Compound & Functional & Remark & ΔE$_{c}$ (GaAs$_{0.3125}$Sb$_{0.6875}$ relative to In$_{0.25}$Ga$_{0.75}$As) [eV] \\
\hline
In0.25Ga0.75As/GaAs0.3125Sb0.6875 on InAs(001) & ML-HSE06 + SOC & this method failed a lab check & 0.5 \\